Rough figures, taken from calculations and perturbed at random

Q: What does approximate HSE06 give for W at a site normally held by Hf immediately neighbouring O at an interstitial site in baddeleyite-type HfO2?
A: The binding energy associated with W_Hf(+1) + O_i(-2) → W_Hf–O_i(-1) is 0.78 eV.